Estimated by a model fitted to DFT

When P4/mmm MnIr(101) on Pm-3m LaCd(100) is calculated with surrogate r2SCAN+rVV10, the interfacial work of separation is 2.95 J/m².
We ran surrogate r2SCAN+rVV10 on Ni(111) on CuAl2-type Ni2B(101) (remark: this method has passed no lab check, and failed one on pairs that react) and found that its interfacial work of separation is 4.22 J/m².